Learned estimates of DFT results (not first-principles results):

[ML-HSE06 hybrid DFT] IrF3(11-20) surface [R-3c, rhombohedral], from the bulk band edges: ionization energy = 7.88 eV
[ML-HSE06 hybrid DFT] PbGdZn3GaO7(10-10) surface [P6_3mc, hexagonal], from the bulk band edges: ionization energy = 6.33 eV
[ML-r²SCAN+U] Fr2CrH4F10(10-1) surface [P2_1/c, monoclinic], from the bulk band edges: ionization energy = 7.89 eV
[ML-HSE06 hybrid DFT] TmBiO3(111) surface [C2/c, monoclinic], from the bulk band edges (remark: 4f levels left out): ionization energy = 6.10 eV
[ML-r²SCAN+rVV10] MgHgBe2S4(001) surface [I-42m, tetragonal], from the bulk band edges: ionization energy = 6.10 eV
[ML-HSE06 hybrid DFT] SrRh2As4O6(001) surface [Pbca, orthorhombic], from the bulk band edges: ionization energy = 5.66 eV
[ML-r2SCAN meta-GGA] Bi3AlVS7(10-10) surface [P6_3, hexagonal], from the bulk band edges: ionization energy = 4.84 eV
[ML-r²SCAN+U] WMo2O6(11-21) surface [P321, trigonal], from the bulk band edges: ionization energy = 5.74 eV
[ML-HSE06 hybrid DFT] Sr2Hf3O8(31-1) surface [C2/m, monoclinic], from the bulk band edges: ionization energy = 7.32 eV
[ML-HSE06 hybrid DFT] B2ZnSnO6(10-14) surface [R-3, rhombohedral], from the bulk band edges: ionization energy = 8.83 eV
[ML-r2SCAN meta-GGA] KLiPbF6(11-22) surface [P-31c, trigonal], from the bulk band edges: ionization energy = 9.61 eV
[ML-HSE06 hybrid DFT] LuTaO4(010) surface [C2/c, monoclinic], from the bulk band edges: ionization energy = 8.76 eV